Crystal  Space group  Case  Method  Remark  Result
TiSr2O4  Pnma  Sr-on-Ti antisite (SrTi), in the growth that favours it most  ML-r2SCAN with HSE06 band edges  further charges may be stable  formation energy with Fermi level in mid gap 2.62 eV
Ga3SbAs2  I-4m2  Al interstitial defect (Al(i))  an ML model of the study of a defect (r2SCAN, against HSE06's band edges)  further charges may be stable  defect's formation energy in mid-gap, under the growth that favours it 2.89 eV
Tl4Sn3O12  P-1  interstitial H  an ML model of the study of a defect (r2SCAN, against HSE06's band edges)  further charges may be stable  defect's formation energy in mid-gap, under the growth that favours it -0.82 eV
As4S4  P2_1/c  Ir at the As position (IrAs)  an ML model of the study of a defect (r2SCAN+rVV10, against HSE06's band edges)  further charges may be stable  defect's formation energy in mid-gap, under the growth that favours it 2.57 eV
Be2SrN2  I4/mcm  C at the N position (CN), in the growth that favours it most  ML-r2SCAN with HSE06 band edges  further charges may be stable  formation energy with Fermi level in mid gap 1.73 eV
Ag3K2RbP2  R-3m  Ba at the Rb position (BaRb), in the growth that favours it most  ML-r2SCAN+rVV10 with HSE06 band edges  further charges may be stable  formation energy with Fermi level in mid gap 0.43 eV
Cd4Te3Se  P-43m  F on Se's site, in the growth that favours it most  ML-r2SCAN+rVV10 with HSE06 band edges  further charges may be stable  formation energy with Fermi level in mid gap 1.03 eV
CdTe  P63mc  Br on Te's site, in the growth that favours it most  ML-r2SCAN+rVV10 with HSE06 band edges  further charges may be stable  formation energy with Fermi level in mid gap 0.24 eV
BaSb3O8  C2/c  Cl at the O position (ClO), in the growth that favours it most  ML-r2SCAN with HSE06 band edges  further charges may be stable  formation energy with Fermi level in mid gap 1.56 eV
PtCa3P2  Pnma  P monovacancy (VP), in the growth that favours it most  ML-r2SCAN with HSE06 band edges  further charges may be stable  formation energy with Fermi level in mid gap 1.28 eV
InGaP2  P-4m2  V on Ga's site  an ML model of the study of a defect (r2SCAN, against HSE06's band edges)  further charges may be stable  defect's formation energy in mid-gap, under the growth that favours it 1.23 eV
Mg2CdSe3  Cc  Cu on Mg's site, in the growth that favours it most  ML-r2SCAN+rVV10 with HSE06 band edges  further charges may be stable  formation energy with Fermi level in mid gap 0.53 eV
ZrNi2K2S4  P-1  H interstitial defect (H(i))  an ML model of the study of a defect (r2SCAN+rVV10, against HSE06's band edges)  further charges may be stable  defect's formation energy in mid-gap, under the growth that favours it 1.30 eV
Ca2SiO4  I4/mmm  Be interstitial defect (Be(i))  an ML model of the study of a defect (r2SCAN, against HSE06's band edges)  further charges may be stable  defect's formation energy in mid-gap, under the growth that favours it 3.05 eV
Zn3Cu6Si6As4S6  R3  La on Zn's site, in the growth that favours it most  ML-r2SCAN with HSE06 band edges  further charges may be stable  formation energy with Fermi level in mid gap 2.62 eV
La3TaO7  Cmcm  Na on La's site  an ML model of the study of a defect (r2SCAN, against HSE06's band edges)  further charges may be stable  defect's formation energy in mid-gap, under the growth that favours it -0.21 eV
GaCaAgSe3  Cm  Ga monovacancy (VGa), in the growth that favours it most  ML-r2SCAN+rVV10 with HSE06 band edges  further charges may be stable  formation energy with Fermi level in mid gap 0.90 eV
willemite-type Zn2GeO4  -  In interstitial defect (In(i))  an ML model of the study of a defect (r2SCAN, against HSE06's band edges)  further charges may be stable  defect's formation energy in mid-gap, under the growth that favours it 0.75 eV
Ag2MgGeSe4  I-4  Bi on Ge's site  an ML model of the study of a defect (r2SCAN+rVV10, against HSE06's band edges)  further charges may be stable  defect's formation energy in mid-gap, under the growth that favours it 1.27 eV
VAlSrO5  C2/c  vanadium-on-Al antisite, in the growth that favours it most  ML-r2SCAN with HSE06 band edges  further charges may be stable  formation energy with Fermi level in mid gap -1.06 eV
Mg2SiO4  P-42_1m  Mg monovacancy (VMg), in the growth that favours it most  ML-r2SCAN with HSE06 band edges  further charges may be stable  formation energy with Fermi level in mid gap 1.44 eV
AlSiP3  Pnma  Se on P's site, in the growth that favours it most  ML-r2SCAN with HSE06 band edges  further charges may be stable  formation energy with Fermi level in mid gap 0.55 eV
Be2SiGeSb2As2  P21/c  Li on Be's site, in the growth that favours it most  ML-r2SCAN+rVV10 with HSE06 band edges  further charges may be stable  formation energy with Fermi level in mid gap 0.62 eV